At the ML-r2SCAN+U level, a neutral nickel-site vacancy in NaNiFeF₆ (#163) (Ni-rich regime) shows a formation energy of 6.74 eV.